compound	space group	case	functional	remark	result
Li2C2S2N8·4H2O	P-1	-	ML-r2SCAN+rVV10	without LO-TO splitting	highest zone-center phonon 3775 cm-1
Mg8Cd7HgTe16	Pc	Li_Cd center	ML-HSE06	further charges may be stable	transition level above valence band (0/-1) 0.21 eV
amorphous BTeS (atomic ratio B:Te:S = 9:52:39)	-	-	ML-r2SCAN+rVV10	a learned potential made the glass	Young's modulus 18.2 GPa
La5Si3 on 6H-SiC(0001)	-	-	ML-r2SCAN with HSE06 band edges	this method failed a lab check	electron barrier 0.83 eV
crystalline TaAlN2 on amorphous Al2O3 with 4.5 O/nm² between them	-	-	ML-r2SCAN	a learned potential made the glass	unrelaxed work of separation 4.48 J/m²
Na15Sr4	I-43d	-	ML-r2SCAN	-	bulk modulus 9.2 GPa
SrCa2MgO	Pm-3m	-	ML-r2SCAN+rVV10	-	bulk modulus 40.5 GPa
CuZn(110) on Si-ended La2SiO5(010) (X1 oxyorthosilicate structure)	-	-	ML-r2SCAN+rVV10	this method failed a lab check	work of separation 0.76 J/m²